According to ML-DFT-r2SCAN, amorphous SiO2/HfO2 with a mixed-oxide dipole layer (50% Th, 50% Ti) (remark: a learned potential made the glass; this method failed a lab check; the HfO2 is largely crystalline) has a Vt shift of -0.218 V.
According to ML-DFT-r2SCAN, amorphous SiO2/HfO2 with a mixed-oxide dipole layer (75% Na, 25% La) (remark: a learned potential made the glass; this method failed a lab check; the HfO2 is largely crystalline) has a Vt shift of -1.415 V.
According to ML-DFT-r2SCAN, amorphous SiO2/HfO2 with a mixed-oxide dipole layer (75% Ba, 25% Ho) (remark: a learned potential made the glass; this method failed a lab check; the HfO2 is largely crystalline) has a Vt shift of -1.149 V.
At the ML-DFT-r2SCAN level, amorphous SiO2/HfO2 with an oxide layer of 75% Sr and 25% W (remark: a learned potential made the glass; this method failed a lab check; the HfO2 is largely crystalline) shows a Vt shift of -0.915 V.
At the ML-DFT-r2SCAN level, amorphous SiO2/HfO2 with an oxide layer of B, at 3.6×10¹⁴ cations/cm² (remark: a learned potential made the glass; this method failed a lab check; the HfO2 is largely crystalline) shows a Vt shift of -0.140 V.
At the ML-DFT-r2SCAN level, amorphous SiO2/HfO2 with a mixed-oxide dipole layer (75% Mg, 25% Li) (remark: a learned potential made the glass; this method failed a lab check; the HfO2 is largely crystalline) shows a Vt shift of -0.532 V.
According to ML-DFT-r2SCAN, amorphous SiO2/HfO2 with an oxide layer of 50% Bi and 50% Ca, at 10.9×10¹⁴ cations/cm² (remark: a learned potential made the glass; this method failed a lab check; the HfO2 is largely crystalline) has a Vt shift of -0.878 V.
According to ML-DFT-r2SCAN, amorphous SiO2/HfO2 with an oxide layer of 75% Sc and 25% Ge (remark: a learned potential made the glass; this method failed a lab check; the HfO2 is largely crystalline) has a Vt shift of -0.119 V.
According to ML-DFT-r2SCAN, amorphous SiO2/HfO2 with a mixed-oxide dipole layer (75% La, 25% Yb) (remark: a learned potential made the glass; this method failed a lab check; the HfO2 is largely crystalline) has a Vt shift of -0.557 V.
At the ML-DFT-r2SCAN level, amorphous SiO2/HfO2 with an oxide layer of 50% Ba and 50% Gd (remark: a learned potential made the glass; this method failed a lab check; the HfO2 is largely crystalline) shows a Vt shift of -0.970 V.
According to ML-DFT-r2SCAN, amorphous SiO2/HfO2 with an oxide layer of 75% Rb and 25% Li (remark: a learned potential made the glass; this method failed a lab check; the HfO2 is largely crystalline) has a Vt shift of -1.983 V.
At the ML-DFT-r2SCAN level, amorphous SiO2/HfO2 with a mixed-oxide dipole layer (75% Be, 25% Th) (remark: a learned potential made the glass; this method failed a lab check; the HfO2 is largely crystalline) shows a Vt shift of -0.070 V.